Machine-learning estimates, not calculations

At the ML-predicted r2SCAN+rVV10 level, α-V$_{2}$C(010) on cubic AuZn(111) shows a work of interfacial separation of 3.1 J/m².